These calculated values have been blurred a little, so none is exact

Within approximate DFT-r2SCAN, Mn migration by the interstitial mechanism in BN (F-43m) (zinc-blende, charge +2, unpaired electrons: 1) (remark: If the spin changes on the way, to 3 unpaired electrons, the barrier in r2SCAN could be as low as 2.72 eV; If the spin changes on the way, to 3 unpaired electrons, the barrier in HSE06 could be as low as 2.59 eV) is found to have a three-dimensional migration energy of 2.52 eV.
Zn migration by the vacancy mechanism in CdTe (F-43m) (zinc-blende, on Cd's site, paired with a vacancy of Cd, charge -2) was studied in approximate DFT-HSE06, where its three-dimensional migration energy equals 1.68 eV.